ML-r2SCAN+rVV10 predicts that amorphous As oxynitride with 76% N (remark: a learned potential made the glass) has an energy of formation ΔE_f of -0.38 eV atom⁻¹.
ML-r2SCAN+rVV10 gives amorphous tin sodium aluminum oxide (Sn0.73Na0.15Al0.12O1.715) (remark: a learned potential made the glass) an energy of formation ΔE_f of -1.93 eV atom⁻¹.
ML-r2SCAN+rVV10 predicts that amorphous gallium tin hafnium oxide (Ga0.41Sn0.4Hf0.19O1.795) (remark: a learned potential made the glass) has an energy of formation ΔE_f of -2.23 eV atom⁻¹.
ML-r2SCAN+rVV10 predicts that amorphous S-As-Hf-Si (26 at.% As, 19 at.% Hf and 11 at.% Si, balance S) (remark: a learned potential made the glass) has an energy of formation ΔE_f of -0.78 eV atom⁻¹.
ML-r2SCAN+rVV10 predicts that amorphous silicon tantalum hafnium oxide (Si0.47Ta0.36Hf0.17O2.18) (remark: a learned potential made the glass) has an energy of formation ΔE_f of -3.08 eV atom⁻¹.
ML-r2SCAN+rVV10 gives amorphous B42C23H35 at 1.436 g/cm³ (remark: a learned potential made the glass) an energy of formation ΔE_f of 0.13 eV atom⁻¹.
ML-r2SCAN+rVV10 gives amorphous strontium hafnium tantalum oxide (Sr0.55Hf0.38Ta0.07O1.485) (remark: a learned potential made the glass) an energy of formation ΔE_f of -3.44 eV atom⁻¹.
ML-r2SCAN+rVV10 gives amorphous Se-Ge-P-Sb (26 at.% Ge, 18 at.% P and 3 at.% Sb, balance Se) (remark: a learned potential made the glass) an energy of formation ΔE_f of -0.10 eV atom⁻¹.
ML-r2SCAN+rVV10 gives amorphous Te-Zr-Ge-O (cation ratio Te:Zr:Ge = 57:29:14) (remark: a learned potential made the glass) an energy of formation ΔE_f of -1.92 eV atom⁻¹.
ML-r2SCAN+rVV10 gives amorphous PHfON (20.6 at.% P, 10.6 at.% Hf, 61.3 at.% O and 7.6 at.% N) (remark: a learned potential made the glass) an energy of formation ΔE_f of -2.68 eV atom⁻¹.
ML-r2SCAN+rVV10 predicts that amorphous Al59Sb36Y5 oxide (remark: a learned potential made the glass) has an energy of formation ΔE_f of -2.54 eV atom⁻¹.
ML-r2SCAN+rVV10 gives amorphous SiZrON (32 at.% Si, 6.1 at.% Zr, 33.4 at.% O and 28.5 at.% N) (remark: a learned potential made the glass) an energy of formation ΔE_f of -2.09 eV atom⁻¹.
ML-r2SCAN+rVV10 gives amorphous lead bismuth oxide (Pb0.51Bi0.49O1.245) (remark: a learned potential made the glass) an energy of formation ΔE_f of -1.23 eV atom⁻¹.
ML-r2SCAN+rVV10 predicts that amorphous Se-Sb-Ga (40 at.% Sb and 16 at.% Ga, balance Se) (remark: a learned potential made the glass) has an energy of formation ΔE_f of -0.25 eV atom⁻¹.
ML-r2SCAN+rVV10 predicts that amorphous Ti23Se50Te27 (remark: a learned potential made the glass) has an energy of formation ΔE_f of -0.60 eV atom⁻¹.
ML-r2SCAN meta-GGA gives amorphous Ni-P-Co-C (17 at.% P, 4 at.% Co and 3 at.% C, balance Ni) (remark: a learned potential made the glass) an energy of formation ΔE_f of -0.17 eV atom⁻¹.
ML-r2SCAN+rVV10 predicts that amorphous Ge9S71Te20 (remark: a learned potential made the glass) has an energy of formation ΔE_f of 0.03 eV atom⁻¹.
ML-r2SCAN+rVV10 gives amorphous Cr96Ti4 oxide (remark: a learned potential made the glass) an energy of formation ΔE_f of -2.04 eV atom⁻¹.
ML-r2SCAN meta-GGA predicts that amorphous Fe42Mo27Ga23Si8 (remark: a learned potential made the glass) has an energy of formation ΔE_f of 0.07 eV atom⁻¹.
ML-r2SCAN+rVV10 gives amorphous Sb18Ge17Se65 (remark: a learned potential made the glass) an energy of formation ΔE_f of -0.19 eV atom⁻¹.
ML-r2SCAN+rVV10 gives amorphous aluminum tantalum tungsten oxide (Al0.62Ta0.28W0.1O1.93) (remark: a learned potential made the glass) an energy of formation ΔE_f of -3.01 eV atom⁻¹.
ML-r2SCAN+rVV10 gives amorphous Ni-Al (6 at.% Al, balance Ni, density 2.543 g/cm³) (remark: a learned potential made the glass) an energy of formation ΔE_f of 0.16 eV atom⁻¹.
ML-r2SCAN meta-GGA predicts that amorphous Fe81Ta14Si5 (remark: a learned potential made the glass) has an energy of formation ΔE_f of 0.09 eV atom⁻¹.
ML-r2SCAN+rVV10 gives amorphous hafnium aluminum tantalum oxide (Hf0.64Al0.32Ta0.04O1.86) (remark: a learned potential made the glass) an energy of formation ΔE_f of -3.55 eV atom⁻¹.